Crystal & Space group & Method & ρ × λ (best axis) [×10⁻¹⁶ Ω m²] \\
\hline
Ba$_{6}$PtIn$_{2}$ & P2$_{1}$/c, No. 14 & ML-DFT (r2SCAN) & 55 \\